(10-1) Eu1 O4 W1 surface (space group P-1); ML-r²SCAN; valence band maximum below the vacuum level 3.07 eV
(116) Mg1 S3 Zn2 surface (space group P-4m2); ML-r²SCAN; valence band maximum below the vacuum level 6.47 eV
(001) Se2 Zn1 surface (space group Pnma); ML-r²SCAN; valence band maximum below the vacuum level 5.18 eV
POClF2 (space group Pnma), (101) surface; ML-r²SCAN+rVV10; valence band maximum below the vacuum level 8.46 eV